crystal; space group; functional; daylight transmittance of a 10 nm film [%]
InZr7; Fm-3m, no. 225; ML-r²SCAN+rVV10; 25.6
O2Ra2SbTe2; Pmma, no. 51; ML-DFT (r2SCAN); 62.1
Ba2Hf10MgSn11Ir3; P4/nmm; ML-DFT (r2SCAN); 25.3
P6Sc5Ti; C2/m, no. 12; ML-r²SCAN+rVV10; 30.4
Al8In3La3; Immm, no. 71; ML-DFT (r2SCAN); 16.3
ZrNb14W; Cmmm; ML-DFT (r2SCAN); 22.6
FeRh3Ta2; Cmmm, no. 65; ML-DFT (r2SCAN); 13.2
CaCoYb3; P6_3/m, no. 176; ML-DFT (r2SCAN); 29.7
B6Nb2Ru; Pbam, no. 55; ML-DFT (r2SCAN); 20.5
Al2LaTm4; I4/mmm, no. 139; ML-DFT (r2SCAN); 24.6
La4GaSe3; Pm-3m; ML-r²SCAN+rVV10; 54.1
ScPd3In2; I4/m; ML-DFT (r2SCAN); 30.5
MgNi3Si2; P6/mmm, no. 191; ML-DFT (r2SCAN); 31.9
Ir9P2Sn3Y3; P-62m, no. 189; ML-DFT (r2SCAN); 23.8
As2CrMgPd7Zn8; P4mm, no. 99; ML-DFT (r2SCAN); 27.2
Ta6NiGa2; P31m; ML-DFT (r2SCAN); 19.6